ML estimates.

* orthorhombic LaRhC₂ [Amm2]: ML-r2SCAN estimated bandgap 0.00 eV
* cubic Y₂ErNb₉Ge₆ [F4̄3m]: ML-r2SCAN enthalpy of formation -0.48 eV/atom
* TbSn2Ge2 [P-3m1], (10-11) surface: ML-r2SCAN+rVV10 E_surf 0.67 J m-2
* a-Tm₀.₈Y₀.₂O₁.₅/4H-SiC: ML-r2SCAN with hybrid band edges (remark: a learned potential made the glass; this method failed a lab check; 4f levels left out) CBM of the insulator relative to the semiconductor -0.06 eV
* orthorhombic Mn₃Bi₅Cu₂S₁₀ [Pnnm]: ML-r2SCAN+rVV10 hole effective mass mh* 1.65 mₑ
* orthorhombic Nd₂MoO₅ [Pnma], one molybdenum and one neodymium atom with their lattice sites swapped, charge: 0: ML-r2SCAN+U formation energy of a pair of neighbouring anti-site defects 2.76 eV
* PbZr₀.₇₅Hf₀.₂₅O₃/BiAl₀.₅Y₀.₅O₃ heterostructure on a (001) PrScO₃ substrate: an ML model of a dielectric-dependent hybrid + spin-orbit coupling (remark: this method failed a lab check) CBM of the second layer relative to the first layer -0.03 eV
* monoclinic KSb₄F₁₃ [C2/m]: ML-r2SCAN hole effective mass mh* 5.2 mₑ